| crystal | space group | case | functional | result |
|---|---|---|---|---|
| orthorhombic HfO8S2 | Pnma, #62 | temperature: 300 K | ML-DFT-r2SCAN | isotopically pure lattice thermal conductivity 1.3 W/(m K) |
| monoclinic BrCuSeTe | P2_1/c, #14 | temperature: 300 K | ML-DFT-r2SCAN | isotopically pure lattice thermal conductivity 1.0 W/(m K) |
| La3TeSeNO | P61 | at 300 K | ML-DFT-r2SCAN | isotopically pure lattice thermal conductivity 2.3 W/(m K) |
| rhombohedral InScTe3 | R3m, #160 | temperature: 300 | ML-r2SCAN+rVV10 | mean lattice thermal conductivity with one isotope of each element at 300 K by the Boltzmann equation in r2SCAN 4 W/(m K) |